Ba4Hg6Pd3Zn8 (space group P-1) was studied in ML-r2SCAN meta-GGA, where its elastic constant (C33) equals 70 GPa.
CuPt6Zr (space group P4/mmm) was studied in ML-r2SCAN meta-GGA, where its elastic constant (C33) equals 317 GPa.
Au5Cu4Zr (space group P4/mmm) was studied in ML-r2SCAN meta-GGA, where its elastic constant (C33) equals 169 GPa.
Within ML-r2SCAN meta-GGA, AgBTe9Y5 (space group P31m) is found to have an elastic constant (C33) of 53 GPa.
Within ML-r2SCAN meta-GGA, Au3BaMn2 (space group Cmcm) is found to have an elastic constant (C33) of 115 GPa.
B2ErNNi2 (space group I4/mmm) was studied in ML-r2SCAN meta-GGA, where its elastic constant (C33) equals 367 GPa.
Within ML-r2SCAN meta-GGA, Ga2SiO4S (space group Pbcm) is found to have an elastic constant (C33) of 226 GPa.
Within ML-r2SCAN meta-GGA, B4GaGe2La (space group R-3m) is found to have an elastic constant (C33) of 210 GPa.
Within ML-r2SCAN meta-GGA, Cu2IrTi3 (space group P4/mmm) is found to have an elastic constant (C33) of 217 GPa.
Ir9PbPt2Ti2Zr4 (space group P-3m1) was studied in ML-r2SCAN meta-GGA, where its elastic constant (C33) equals 319 GPa.
Within ML-r2SCAN meta-GGA, GeSr2Zn3 (space group Pmm2) is found to have an elastic constant (C33) of 80 GPa.
Within ML-r²SCAN+U, SrFe(SO4)2 (space group P-1) is found to have an elastic constant (C33) of 93 GPa.
Al2Hf3Pd2Zn2 (space group C2/m) was studied in ML-r2SCAN meta-GGA, where its elastic constant (C33) equals 211 GPa.
Within ML-r²SCAN+rVV10, AgBa2InN (space group P21/m) is found to have an elastic constant (C33) of 51 GPa.
Cu2Ga2ScY (space group P-3m1) was studied in ML-r2SCAN meta-GGA, where its elastic constant (C33) equals 133 GPa.
Ag2Ga2OSe3 (space group P1) was studied in ML-r2SCAN meta-GGA, where its elastic constant (C33) equals 77 GPa.